# Properties predicted by machine learning

We ran ML-DFT-r2SCAN on Sc$_{4}$Co$_{3}$Ni (P4/mmm) and found that its plasma frequency is 4.28 eV.
When ScAl$_{2}$Ge (P4/mmm) is calculated with ML-DFT-r2SCAN, the plasma frequency is 6.84 eV.
When FeTe$_{2}$Se$_{2}$ (C2/m) is calculated with ML-r2SCAN+rVV10, the plasma frequency is 2.32 eV.
We ran ML-DFT-r2SCAN on Ga$_{2}$ZrTe$_{6}$ (P6/mmm) and found that its plasma frequency is 3.26 eV.
We ran ML-DFT-r2SCAN on Cu3SnB (P63/mmc) and found that its plasma frequency is 5.45 eV.
When V$_{5}$S$_{6}$ (C2/m) is calculated with ML-DFT-r2SCAN, the plasma frequency is 0.72 eV.
We ran ML-DFT-r2SCAN on KPt$_{4}$CdSi$_{2}$ (I-42m) and found that its plasma frequency is 4.10 eV.
We ran ML-DFT-r2SCAN on TiCoRhAl (F-43m) and found that its plasma frequency is 3.22 eV.
When Y$_{7}$SiSe$_{6}$ (Cmmm) is calculated with ML-DFT-r2SCAN, the plasma frequency is 4.22 eV.
When BaRh$_{2}$GeAs (I4mm) is calculated with ML-DFT-r2SCAN, the plasma frequency is 3.44 eV.
When Ti$_{4}$Ta$_{2}$Ga$_{3}$O$_{3}$ (C2/c) is calculated with ML-DFT-r2SCAN, the plasma frequency is 2.87 eV.
We ran ML-DFT-r2SCAN on YSr19 (P4/mmm) and found that its plasma frequency is 2.07 eV.
We ran ML-DFT-r2SCAN on Ca$_{8}$In$_{7}$HRh$_{8}$ (P-62m) and found that its plasma frequency is 2.88 eV.
We ran ML-DFT-r2SCAN on Pd$_{5}$Ge (Cmmm) and found that its plasma frequency is 4.47 eV.
When Mo2GaB2 (I-4m2) is calculated with ML-DFT-r2SCAN, the plasma frequency is 4.23 eV.
When CaCuSb$_{2}$ (Cmcm) is calculated with ML-DFT-r2SCAN, the plasma frequency is 5.44 eV.
We ran ML-r2SCAN+rVV10 on Cs$_{2}$Pt$_{3}$Ge$_{4}$ (I4/mmm) and found that its plasma frequency is 3.30 eV.
When In$_{2}$NbO$_{3}$ (P2$_{1}$) is calculated with ML-DFT-r2SCAN, the plasma frequency is 3.69 eV.
When LaY$_{2}$Au$_{4}$Sn$_{4}$ (Immm) is calculated with ML-DFT-r2SCAN, the plasma frequency is 2.79 eV.
We ran ML-DFT-r2SCAN on HfTi5Ru6 (Immm) and found that its plasma frequency is 4.09 eV.
When SrCu2SiP (I4mm) is calculated with ML-DFT-r2SCAN, the plasma frequency is 4.60 eV.
We ran ML-DFT-r2SCAN on Sr$_{3}$LaCu$_{2}$O$_{8}$ (Amm2) and found that its plasma frequency is 2.75 eV.
We ran ML-r2SCAN+rVV10 on Hf$_{2}$InBi$_{2}$ (Cmc2$_{1}$) and found that its plasma frequency is 2.70 eV.
We ran ML-DFT-r2SCAN on Ir$_{3}$V$_{3}$Rh$_{2}$ (R32) and found that its plasma frequency is 3.27 eV.
When MoPd12Zn3 (P4/mmm) is calculated with ML-DFT-r2SCAN, the plasma frequency is 3.30 eV.
When ErCuIn (P-62m) is calculated with ML-DFT-r2SCAN, the plasma frequency is 3.81 eV.
We ran ML-DFT-r2SCAN on MoPt$_{3}$Ge$_{4}$ (Pnma) and found that its plasma frequency is 2.97 eV.
We ran ML-DFT-r2SCAN on V$_{5}$FeRu$_{2}$ (I4/mmm) and found that its plasma frequency is 4.45 eV.
When Cu5Zn6Ga (Immm) is calculated with ML-DFT-r2SCAN, the plasma frequency is 8.25 eV.
We ran ML-DFT-r2SCAN on Fe$_{4}$NiAl$_{5}$ (Pmmm) and found that its plasma frequency is 2.52 eV.
When Y$_{8}$Al$_{6}$Te$_{3}$C$_{2}$ (R-3m) is calculated with ML-r2SCAN+rVV10, the plasma frequency is 2.07 eV.
When Hg$_{5}$Fe$_{8}$Se$_{2}$ (P-6) is calculated with ML-r2SCAN+rVV10, the plasma frequency is 3.09 eV.